Learned estimates of DFT results for materials that may not exist (not first-principles results)

- WTiMgBa₃O₉ (No. 186), at 300 kelvin: ML-r²SCAN phonon frequency below which 90% of the heat is carried 214 cm⁻¹